Estimates, from a fitted model

# ML-estimated volume per atom [Å³/atom]; ML-estimated formation enthalpy [eV/atom]; ML-estimated isotropic shear modulus [GPa]; ML-estimated microhardness [gigapascals]; ML-estimated Debye temperature [K]
MnSn | 18.7 -0.09 42.3 3.36 300
YbW3Pd2 | 16.8 -0.19 70 6.2 250
CaSb2HF13 | 14.9 -2.7 10.7 1.55 230
BaTi(PO4)2 | 13.8 -3.0 44.5 6.7 450
K2ZnSe2O6 (C2221) | 15.9 -1.5 18.5 2.09 290
Fe2AsO4F | 12.1 -1.8 40.4 4.39 420
Ga6P2SnCl4O18 | 14.8 -1.9 28.8 4.88 360
Sr6VRe9WO31 | 13.3 -2.2 49.2 7.5 340
CdLaCuS3 | 22 -1.4 27.7 2.37 260
Cs2Ba2H2Cl4Br2O (Pc) | 29 -2.2 8.4 0.81 150
K1.5Rb1.5AsO4 | 18.5 -2.0 14.7 1.37 260
NaNbO2H | 11.0 -1.9 64 5.5 490
Ba3Zr2Ag2PtO10 | 14.8 -2.5 51 6.8 330
Cs2GeCdCl6 | 30 -1.6 12.3 1.18 190
HfLi6O8Sr3 | 12.1 -2.8 57 5.1 490
SnCN5H2Cl | 13.5 0.03 11.9 1.59 260
CaSrCl2Br2 | 29 -2.6 13.9 0.58 210
Na2S3H27N8 | 10.2 -0.36 8.3 0.87 330
K2NaAl6F21 | 12.2 -3.8 41.8 3.83 520
Rb2Pb(HS)6 | 21 -0.52 6.1 0.70 160
LiH6C3SN6 | 10.7 -0.13 7.5 0.99 310
Ba2.41Sr0.59Ta6Si4O26 | 13.9 -3.2 74 8.7 430
Cs3H8RuO3F3 | 14.9 -1.4 7.8 1.37 200
Bi2Cu(SO3)4 | 14.2 -1.3 19.5 2.99 270